Learned estimates of DFT results (not first-principles results):

ML-r2SCAN meta-GGA gives Sn6Pd6CuAl16 (space group P4/mmm) a ΔHf of -0.4 eV atom⁻¹.
ML-r2SCAN+rVV10 gives the (11-20) face of InScZnSe4 (space group R3m) a surface energy per unit area of 0.6 J/m².
ML-r2SCAN meta-GGA predicts that Ag2SiS2Se (space group Cmc2_1) has a high-frequency dielectric constant ε∞ (r2SCAN) of 6.6.
an ML model of a dielectric-dependent hybrid+SOC gives an Ag0.5K0.5SbTe3/BaGe0.75Sn0.25O3 heterostructure, strained to Ca0.5Pb0.5HfO3 (001) (remark: this method failed a lab check) a conduction band offset Ec(BaSn0.25Ge0.75O3) − Ec(K0.5Ag0.5SbTe3) of -1.5 eV.
ML-r2SCAN meta-GGA gives a single Cu ↔ Sn site swap in Sn3CuNb5 (space group P6_3/mcm) (charge: 0) an antisite pair formation energy (nearby sites) of 1.4 eV.
ML-r2SCAN meta-GGA gives the Ti host with As solute at T = 500 K a ΔG_seg at grain boundaries of -0.5 eV.
an ML model of a dielectric-dependent hybrid+SOC predicts that a KTaO3/LaScO3 heterostructure, strained to Ba0.5Pb0.5TiO3 (001) (remark: this method failed a lab check) has a conduction band offset Ec(LaScO3) − Ec(KTaO3) of 2.6 eV.
ML-r2SCAN meta-GGA gives a neutral missing Ba atom (VBa) in Pt2Ba2As (space group C2/c) (Ba-rich chemical potentials) a formation energy E_f of 2.4 eV.
ML-r2SCAN+rVV10 with HSE06 band edges predicts that KTaO3 (110) (cubic perovskite type) covered by Ir (111) has an electron injection barrier of 0.1 eV.
ML-r2SCAN+rVV10 gives TaN-terminated TaN (0001) (ε-TaN structure) covered by W (110) (remark: this method failed a lab check) an ideal work of separation (W_sep) of 4.0 J/m².
ML-r2SCAN+rVV10 predicts that the (10-11) face of Mo2Ga5 (space group R-3) has a vacuum work function of 4.4 eV.
ML-r2SCAN meta-GGA gives Sn4NiLa5Ca4 (space group I4mm) a bulk elastic modulus of 42 GPa.
ML-r2SCAN meta-GGA predicts that O in Pt at 400 K has a ΔG_seg at grain boundaries of -0.6 eV.
ML-RPBE gives the (100) face of PdCo2Se4 (space group Fd-3m) an energy of adsorption of OOH (GGA-RPBE) of 4.1 eV.
ML-HSE06+SOC predicts that Zn0.5Cd0.5Se/In0.9375Al0.0625P on InP(001) (remark: this method failed a lab check) has a valence band offset Ev(Zn0.5Cd0.5Se) − Ev(In0.9375Al0.0625P) of -0.4 eV.
ML-r2SCAN+rVV10 gives a-Ti0.64Mg0.21Nb0.15Ox (remark: a learned potential made the glass) a Young's modulus (Y) of 116 GPa.
ML-r2SCAN+rVV10 with HSE06 band edges predicts that the FeSi (110) [P2_13]/LaOF (100) [P4/nmm] interface, fit 3 has a valence band offset Ev(FeSi) − Ev(LaOF) of 2.7 eV.
ML-r2SCAN with HSE06 band edges predicts that a La substitutional on Hg (LaHg) in HgCuAgSiS4 (space group I-4) (under the most favorable growth conditions for the defect) (remark: further charges may be stable) has a formation energy with the Fermi level at midgap of 1.0 eV.
ML-r2SCAN meta-GGA gives the (10-13) face of AlSn2La (space group P6_3/mmc) a vacuum work function of 3.8 eV.
ML-r2SCAN meta-GGA predicts that a neutral missing Pt atom (VPt) in InPt2Sm (space group Pmma) (Pt-rich chemical potentials) has a formation energy E_f of 1.4 eV.
ML-r2SCAN meta-GGA gives amorphous Ti59B28Co13 (remark: a learned potential made the glass) a ΔEf of -0.3 eV atom⁻¹.
ML-r2SCAN+rVV10 gives Ca2SnO4 (010) [Pbam] covered by TaN (10-11) [P-62m] (remark: this method failed a lab check) a separation work of 2.7 J/m².
ML-r2SCAN+U predicts that the (0001) face of NiCa2F6 (space group P-3) (from the bulk band edges) has an ionisation energy of 7.9 eV.
ML-r2SCAN meta-GGA gives Zn2PtLi5 (space group Pbam) a ΔHf of -0.3 eV atom⁻¹.